Within ML-r²SCAN, the lanthanum ruthenium aluminum phosphide LaRu<sub>2</sub>Al<sub>2</sub>P (P4/mmm) is found to have a Debye temperature from the mean lattice vibrational frequency of 415 K.